Surrogate-model predictions

compound	case	functional	remark	result
2H-aluminum nitride	Ge(Al)-Sr(Al)	estimated HSE06	shallow levels aren't counted	donor ionization energy (1+/0) 4.76 eV
hexagonal lanthana	C(La)-V(O)	ML-predicted HSE06	-	E_b for C(La) (q = -4) + V(O) (q = 0) → (C(La)–V(O)) (q = -4) (isolated defects minus complex) 1.54 eV